Machine-learning estimates for possibly hypothetical materials:

When Al3 Ga1 O10 P1 Sc1 (C2/m) is calculated with ML-r2SCAN, the average electron effective mass is 1.74 mₑ.
When K3 O7 P1 U1 (C2/m) is calculated with ML-r2SCAN, the average electron effective mass is 34 mₑ.
We ran ML-r2SCAN+rVV10 on Cu1 I1 O2 Ra2 (P21/m) and found that its average electron effective mass is 0.73 mₑ.
We ran ML-r2SCAN+U on the rubidium barium vanadium fluoride Rb2BaVF6 (Fm-3m) and found that its average electron effective mass is 0.49 mₑ.
When Cs4Bi2S5 (Imma) is calculated with ML-r2SCAN+rVV10, the average electron effective mass is 0.86 mₑ.
We ran ML-r2SCAN+rVV10 on Ag2 Br7 F1 Hg2 Rb2 (P63/mmc) and found that its average electron effective mass is 0.40 mₑ.
We ran ML-r2SCAN+rVV10 on the sodium lithium cadmium telluride NaLiCdTe2 (I-4m2) and found that its average electron effective mass is 0.184 mₑ.
When the calcium magnesium titanium oxide CaMgTi3O8 (P212121) is calculated with ML-r2SCAN+rVV10, the average electron effective mass is 3.7 mₑ.
We ran ML-r2SCAN+rVV10 on the dysprosium aluminum bromide DyAlBr6 (P312) and found that its average electron effective mass is 2.12 mₑ.
We ran ML-r2SCAN on copper antimony disulfide (Pnma) and found that its average electron effective mass is 0.61 mₑ.
We ran ML-r2SCAN+rVV10 on C24H22Na2O12W4 (P-1) and found that its average electron effective mass is 8.7 mₑ.
We ran ML-r2SCAN on SbAgF6 (R-3) and found that its average electron effective mass is 0.61 mₑ.
When C18H26MgCl8O10W2 (P-1) is calculated with ML-r2SCAN+rVV10, the average electron effective mass is 17.2 mₑ.
We ran ML-r2SCAN+rVV10 on Br8 F6 Rb1 Sb1 Sn1 Sr4 (C2) and found that its average electron effective mass is 1.82 mₑ.
When the scandium vanadium tantalum oxide ScV2TaO9 (C2/c) is calculated with ML-r2SCAN, the average electron effective mass is 1.25 mₑ.
When AcSc3S6 (P21/m) is calculated with ML-r2SCAN, the average electron effective mass is 0.87 mₑ.
When the potassium vanadium molybdenum oxide KVMoO6 (Cc) is calculated with ML-r2SCAN, the average electron effective mass is 5.2 mₑ.
When RbNaMo3O10 (Pnma) is calculated with ML-r2SCAN, the average electron effective mass is 2.9 mₑ.
We ran ML-r2SCAN+rVV10 on Cs2Hg7H10C4S9 (P212121) and found that its average electron effective mass is 0.61 mₑ.
We ran ML-r2SCAN+U on Mn3Ga2Si3O12 (P-1) and found that its average electron effective mass is 0.41 mₑ.
When the cesium lead fluoride Cs6PbF8 (R-3) is calculated with ML-r2SCAN, the average electron effective mass is 1.98 mₑ.
We ran ML-r2SCAN+rVV10 on NaCHN4·H2O (Pmma) and found that its average electron effective mass is 2.53 mₑ.
We ran ML-r2SCAN+rVV10 on the potassium gallium bismuth selenide K2GaBiSe3 (R-3) and found that its average electron effective mass is 0.48 mₑ.
We ran ML-r2SCAN+U on Fr2MgCdCo2F12 (Imma) and found that its average electron effective mass is 25.7 mₑ.